1. MgSTe (12.5% Te)–ZnSeTe (18.75% Te) heterointerface, strained to Ge (110): ML-HSE06 + SOC (remark: this method failed a lab check) hole barrier from the first layer into the second -0.98 eV
2. AlAsP (75% P)–AlAsP (87.5% P) heterointerface, strained to InAs (001): ML-HSE06 + SOC (remark: this method failed a lab check) hole barrier from the first layer into the second 0.04 eV
3. AlAsSb (6.25% Sb)–In₀.₀₆₂₅Al₀.₅Ga₀.₄₃₇₅As heterointerface, strained to InP (001): ML-HSE06 + SOC (remark: this method failed a lab check) hole barrier from the first layer into the second -0.19 eV
4. In₀.₂₅Al₀.₃₇₅Ga₀.₃₇₅N–AlGaN (12.5% Al) heterointerface, strained to In₀.₁₈₇₅Ga₀.₈₁₂₅N (0001): ML-HSE06 + SOC (remark: this method failed a lab check) hole barrier from the first layer into the second -0.04 eV
5. Al₀.₀₆₂₅Ga₀.₉₃₇₅As₀.₁₂₅Sb₀.₈₇₅–AlAsSb (75% Sb) heterointerface, strained to GaSb (001): ML-HSE06 + SOC (remark: this method failed a lab check) hole barrier from the first layer into the second 0.49 eV
6. Cd0.875Mg0.125Te/CdS0.1875Te0.8125 on CdTe(001): ML-HSE06 + SOC (remark: this method failed a lab check) hole barrier from the first layer into the second -0.03 eV
7. AlGaAs (56.25% Al)–ZnSTe (43.75% Te) heterointerface, strained to GaAs (001): ML-HSE06 + SOC (remark: this method failed a lab check) hole barrier from the first layer into the second 0.21 eV
8. SiGe (65.625% Ge)–Sn heterointerface, strained to Si₀.₅Ge₀.₅ (001): ML-HSE06 + SOC (remark: this method failed a lab check) hole barrier from the first layer into the second -0.45 eV
9. InAs–InAlSb (37.5% In) heterointerface, strained to Zn₀.₃₇₅Cd₀.₆₂₅Se (001): ML-HSE06 + SOC (remark: this method failed a lab check) hole barrier from the first layer into the second -0.60 eV
10. InGaAs (62.5% In)–GaAsSb (50% Sb) heterointerface, strained to In₀.₃₁₂₅Ga₀.₆₈₇₅As (110): ML-HSE06 + SOC (remark: this method failed a lab check) hole barrier from the first layer into the second -0.33 eV
11. AlGaAs (62.5% Al)–GaP heterointerface, strained to AlP (001): ML-HSE06 + SOC (remark: this method failed a lab check) hole barrier from the first layer into the second 0.31 eV
12. In₀.₂₅Al₀.₇₅As₀.₈₇₅Sb₀.₁₂₅–InAlAs (68.75% In) heterointerface, strained to InP (001): ML-HSE06 + SOC (remark: this method failed a lab check) hole barrier from the first layer into the second -0.07 eV